AuAs in Cm by ML-r2SCAN meta-GGA -> imaginary part of the interband dielectric function at 1.25 eV 12